Machine-learning estimates, not calculations

Q: What does ML-predicted r²SCAN+rVV10 give for a CoAl(110) coating on CaO(001) (remark: this method failed a lab check: a work of adhesion's change between two substrates)?
A: The reversible work per unit area to separate the interface into two free surfaces is 0.9 J/m2.

Q: What does ML-predicted r²SCAN+rVV10 give for cubic ZrN(100) on a cubic TaC(100) substrate?
A: The work per unit area to separate the interface into two free surfaces is 3.5 J/m2.